Formula	Symmetry	Method	Result
Y2Rh4Ir2B	I4/mmm, tetragonal	ML-r2SCAN	lowest principal unscreened plasma frequency 5.0 eV
Al3NbAu4	Pmmm, orthorhombic	ML-r2SCAN	absorption cross section per unit volume of a small sphere in water from 400 to 700 nm 14 μm²/μm³